Machine-learning estimates, not calculations

At the ML-HSE06 level, a nearest-neighbor pair of strontium replacing a hafnium atom and a lutetium atom occupying a hafnium site in ferroelectric orthorhombic HfO2 shows a binding energy for E_F pinned at the host's own trapped hole's level of 0.01 eV.